Q: What does ML-r2SCAN meta-GGA give for Zn6Cu2SiAu11 (P4/mmm)?
A: The elastic tensor component C44 is 43 GPa.

Q: What does ML-r2SCAN meta-GGA give for LaTa3Al13Ni15Ir (Pmmm)?
A: The elastic tensor component C44 is 90 GPa.

Q: What does ML-r2SCAN meta-GGA give for Te2MoO4(FeO4)2 (Pbcn)?
A: The elastic tensor component C44 is 45 GPa.

Q: What does ML-r2SCAN+rVV10 give for C12H34Cl2N4Se2P2Nb (P-1)?
A: The elastic tensor component C44 is 6 GPa.

Q: What does ML-r2SCAN meta-GGA give for SmRuGe (P4/nmm)?
A: The elastic tensor component C44 is 36 GPa.

Q: What does ML-r2SCAN meta-GGA give for ScAlWO6 (P-31c)?
A: The elastic tensor component C44 is 102 GPa.

Q: What does ML-r2SCAN meta-GGA give for Y3IrC (Cmcm)?
A: The elastic tensor component C44 is 27 GPa.

Q: What does ML-r2SCAN meta-GGA give for C12H15ClN2O5 (P-1)?
A: The elastic tensor component C44 is 7 GPa.